Surrogate-model predictions

According to ML-predicted r2SCAN+rVV10, P63/mmc RhTe(10-11) on P21/m Ta2Se3(10-1) has a work of separation of 0.72 J/m². At the ML-predicted r2SCAN+rVV10 level, Fm-3m Au(110) on Fm-3m Ni(111) shows a work of separation of 2.83 J/m². At the ML-predicted r2SCAN+rVV10 level, KMgH3 (110) on CdP2 (100) shows a work of separation of 0.81 J/m². At the ML-predicted r2SCAN+rVV10 level, I41md NbAs(101) on P63/mmc Re(10-11) shows a work of separation of 4.36 J/m². According to ML-predicted r2SCAN+rVV10, PdGe (101) on TaMoN (001) has a work of separation of 1.59 J/m². At the ML-predicted r2SCAN+rVV10 level, YPt3 (111) on ZnWO4 (110) (remark: this method failed a lab check: work of separation) shows a work of separation of 1.73 J/m². According to ML-predicted r2SCAN+rVV10, Pm-3m BaSnO3(110) on P4/nmm BiOI(001) has a work of separation of 0.34 J/m². According to ML-predicted r2SCAN+rVV10, Pt (001)/ScB2 (10−11) (remark: this method has passed no lab check, and failed one on pairs that react) has a work of separation of 4.6 J/m². At the ML-predicted r2SCAN+rVV10 level, Fm-3m Ca(110) on R-3m Bi2Te3(0001) (remark: this method failed a lab check: work of separation) shows a work of separation of 2.32 J/m². At the ML-predicted r2SCAN+rVV10 level, Cu (100) on Nb2Se (100) shows a work of separation of 2.23 J/m². According to ML-predicted r2SCAN+rVV10, P21/c Pd7Se2(10-1) on I4/mcm Mo2B(101) has a work of separation of 4.19 J/m². At the ML-predicted r2SCAN+rVV10 level, Zr (0001)/Al2SiO5 (001) (remark: this method failed a lab check: a work of adhesion's change between two substrates) shows a work of separation of 2.02 J/m².